Estimated by a model fitted to DFT

crystal  case  method  remark  location of ε(0/-1) above the valence band edge [eV]
4H-SiC  B_Si substitution beside Ag substituting for Si  ML-HSE06  shallow levels aren't counted  0.72